Surrogate-model predictions

| Compound | Space group | System | Method | Remark | Result |
|---|---|---|---|---|---|
| wurtzite AlN | P63mc | complex of a Ge_Al substitution and tungsten on the aluminum site | ML-predicted HSE06 | shallow levels aren't counted | +4/+3 ionization level above the VBM 0.97 eV |
| monoclinic ZrO2 | - | one In atom in place of a host Zr atom immediately neighbouring substitutional Zn on the Zr site | surrogate HSE06 | shallow levels aren't counted | +2/+1 level relative to the VBM 0.18 eV |
| β-Ga2O3 | - | single Ga vacancy with Ca occupying one Ga site as its nearest neighbour | ML-predicted HSE06 | shallow levels aren't counted | transition level above valence band (-1/-2) 2.1 eV |
| c-BN | - | nearest-neighbour configuration of As on the B sublattice and the Sn_B substitutional defect | estimated HSE06 | - | binding energy of the complex formed via As_B(+2) + Sn_B(+1) → As_B–Sn_B(+3) -1.75 eV |
| wurtzite ZnO | - | Ga_Zn-Ta_Zn complex | estimated HSE06 | - | binding energy evaluated at the conduction band's bottom -0.48 eV |
| α-quartz SiO2 | - | 1NN complex of B occupying one Si site with the Si-on-O substitution | ML-estimated HSE06 | - | binding energy (attraction positive) for B_Si(0) + Si_O(+3) → B_Si–Si_O(+3) 5.45 eV |
| wurtzite BeO | P63mc | S occupying one O site directly beside the O monovacancy | surrogate HSE06 | - | binding energy in the neutral charge state 0.47 eV |
| GaSb | - | W_i [0], zinc-blende | ML-r2SCAN | - | migration enthalpy 1.04 eV |
| rutile GeO2 | - | substitutional Sn on the Ge sublattice paired with a missing O atom | estimated HSE06 | shallow levels aren't counted | +2/0 charge-state transition energy above the VBM 2.17 eV |
| In2O3 | Ia-3 | Nb substituting In and migrating via a In vacancy in the -1 charge state, bixbyite | ML-r2SCAN | - | diffusion barrier 3.03 eV |
| TiC | Fm-3m | N_Ti-V_Ti pair, rock-salt | ML-predicted r2SCAN | - | migration barrier 5.41 eV |
| zinc-blende GaAs | F-43m | Ag_Ga-Cl_As complex | ML-HSE06 | shallow levels aren't counted | +1/0 level relative to the VBM 0.05 eV |
| cubic AlAs | - | C_As-Se_As complex | ML-predicted HSE06 | - | binding energy of the complex formed via C_As(-1) + Se_As(+1) → C_As–Se_As(0) 0.38 eV |
| 4H-SiC | P63mc | As_Si-Ni_C pair | ML-predicted HSE06 | shallow levels aren't counted | (+2/+1) level measured from the valence band maximum 0.61 eV |
| HfZrO4 | Pc | Ga at a site normally held by O as a nearest neighbour of the Fe_Hf substitutional defect, an ordered alloy | ML-HSE06 | - | binding energy associated with Fe_Hf(-1) + Ga_O(+2) → Fe_Hf–Ga_O(+1) 2.56 eV |
| cubic Y2O3 | Ia-3 | N substituting for O paired with Si at an O site | estimated HSE06 | shallow levels aren't counted | -1/-3 ionization level above the VBM 4.36 eV |